Machine-learning estimates, not calculations

Formula & Symmetry & System & Method & Result \\
\hline
HfO2 & Pca21 & Sn on Hf's site next to Y on Hf's site & estimated hybrid DFT (HSE06) & pair binding energy (Sn$_{Hf}^{0}$ + Y$_{Hf}^{+}$ -> (Sn$_{Hf}$–Y$_{Hf}$)$^{+}$, positive = bound) 0.2 eV \\
corundum Al$_{2}$O$_{3}$ & - & copper diffusing interstitially, net charge 0 & ML-predicted DFT (r2SCAN) & migration barrier 1.49 eV \\
4H-CSi & - & defect pair of the fluorine interstitial and aluminum on the carbon site & ML-predicted hybrid DFT (HSE06) & pair binding energy (Al$_{C}^{0}$ + F$_{i}^{+}$ -> (Al$_{C}$–F$_{i}$)$^{+}$, positive = bound) 2.01 eV \\